Surrogate-model predictions

ML-predicted r²SCAN+rVV10 run on Pm-3m PrMg(110) on P42/mnm SnO2(110) (remark: this method failed a lab check: work of separation) finished: work of separation per unit area = 3.67 J/m^2
ML-predicted r²SCAN+rVV10 run on MnPt (110) deposited on Pt5Se4 (001) finished: work of separation per unit area = 2.2 J/m^2
ML-predicted r²SCAN+rVV10 run on HfB2 (10-11) deposited on K2Pt (110) (remark: this method failed a lab check: work of separation) finished: work of separation per unit area = 1.57 J/m^2
ML-predicted r²SCAN+rVV10 run on DyH2 (110) deposited on SrMnO3 (100) (remark: this method failed a lab check: work of separation) finished: work of separation per unit area = 3.13 J/m^2
ML-predicted r²SCAN+rVV10 run on MoC (10-10) deposited on BaPd (010) finished: work of separation per unit area = 1.78 J/m^2
ML-predicted r²SCAN+rVV10 run on NbRh3 (100) deposited on AuSn (0001) finished: work of separation per unit area = 3.38 J/m^2
ML-predicted r²SCAN+rVV10 run on FeCo (110) deposited on Ti (0001) finished: work of separation per unit area = 5.51 J/m^2
ML-predicted r²SCAN+rVV10 run on ZrRu (111) deposited on CrO2 (101) finished: work of separation per unit area = 3.87 J/m^2
ML-predicted r²SCAN+rVV10 run on P (010) deposited on Ba2ZnAs2 (010) finished: work of separation per unit area = 0.59 J/m^2
ML-predicted r²SCAN+rVV10 run on ThTe (110) deposited on ErMg (111) finished: work of separation per unit area = 1.77 J/m^2
ML-predicted r²SCAN+rVV10 run on FePd (101) deposited on TiGa3 (001) finished: work of separation per unit area = 3.44 J/m^2
ML-predicted r²SCAN+rVV10 run on ScAlN2 (010) [wurtzite (10-10)] deposited on BaPbO3 (121) finished: work of separation per unit area = 2.15 J/m^2
ML-predicted r²SCAN+rVV10 run on Ac (111) deposited on Nb (100) finished: work of separation per unit area = 2.51 J/m^2
ML-predicted r²SCAN+rVV10 run on Fm-3m Ag(111) on P63/mmc SrAgP(0001) (remark: this method failed a lab check: work of separation) finished: work of separation per unit area = 1.22 J/m^2
ML-predicted r²SCAN+rVV10 run on Pm-3n Nb3Sn(110) on Pm-3m HfIr3(110) finished: work of separation per unit area = 6.37 J/m^2
ML-predicted r²SCAN+rVV10 run on Pm-3m SrTiO3(100) on Cmc21 Sr2Nb2O7(010) finished: work of separation per unit area = 1.34 J/m^2
ML-predicted r²SCAN+rVV10 run on Ir4Si5 (001) deposited on Ti3Se4 (11-20) finished: work of separation per unit area = 1.22 J/m^2
ML-predicted r²SCAN+rVV10 run on LuIr2 (110) deposited on CoSb3 (110) (remark: this method failed a lab check: work of separation) finished: work of separation per unit area = 3.15 J/m^2
ML-predicted r²SCAN+rVV10 run on NiB (111) deposited on LuTaO4 (010) (remark: this method failed a lab check: work of separation) finished: work of separation per unit area = 0.53 J/m^2
ML-predicted r²SCAN+rVV10 run on P63/mmc MnSb(10-10) on Pm-3m YB6(111) finished: work of separation per unit area = 0.89 J/m^2
ML-predicted r²SCAN+rVV10 run on SrTiO3 (110) deposited on Ga2Te5 (101) finished: work of separation per unit area = 0.85 J/m^2
ML-predicted r²SCAN+rVV10 run on ZrSi (010) deposited on Mo3Ga (100) finished: work of separation per unit area = 3.41 J/m^2
ML-predicted r²SCAN+rVV10 run on Fe4N (111) deposited on RuAs2 (010) (remark: this method failed a lab check: work of separation) finished: work of separation per unit area = 3.1 J/m^2
ML-predicted r²SCAN+rVV10 run on orthorhombic perovskite-type LaGaO3 (120)/CuAu (101) interface (remark: this method failed a lab check: a work of adhesion's change between two substrates) finished: interface separation energy = 0.94 J/m^2
ML-predicted r²SCAN+rVV10 run on Pt2Ge3 (201) deposited on SrPd5 (10-10) finished: work of separation per unit area = 3.33 J/m^2
ML-predicted r²SCAN+rVV10 run on YScO3 (001) deposited on BP (110) finished: work of separation per unit area = 2.08 J/m^2
ML-predicted r²SCAN+rVV10 run on Pm-3m HoMg(100) on Fm-3m Rb2S(110) (remark: this method failed a lab check: work of separation) finished: work of separation per unit area = 0.8 J/m^2
ML-predicted r²SCAN+rVV10 run on Pm-3m CoAl(110) on P4/mmm TiAlN2(001) [rock salt (100)] finished: work of separation per unit area = 2.79 J/m^2
ML-predicted r²SCAN+rVV10 run on BiSe2 (10-1) deposited on Ge (111) finished: work of separation per unit area = 1.53 J/m^2
ML-predicted r²SCAN+rVV10 run on Co2Si (001) deposited on PdCu3 (100) finished: work of separation per unit area = 3.49 J/m^2
ML-predicted r²SCAN+rVV10 run on P2/c ScTaO4(010) on Pnma BaSi2O5(100) finished: work of separation per unit area = 0.79 J/m^2
ML-predicted r²SCAN+rVV10 run on Ta2Ni (101) deposited on PtCoO2 (0001) finished: work of separation per unit area = 6.91 J/m^2